Machine-learning estimates for possibly hypothetical materials (not simulated directly)

ScTl (space group Pm-3m) was studied in ML-DFT-r2SCAN, where its Debye temperature equals 186 K.